Learned estimates of DFT results for possibly hypothetical materials (not calculations)

formula; symmetry; case; method; remark; result
Mn4VSb4Se3O20; P-1; -; ML-r2SCAN+U; -; effective mass of electrons 6.6 m0
Ag2W2S7; P-1; native S interstitial (S_i); ML-r2SCAN with HSE06 band edges; further charges may be stable; E(0/+) - E_VBM 0.31 eV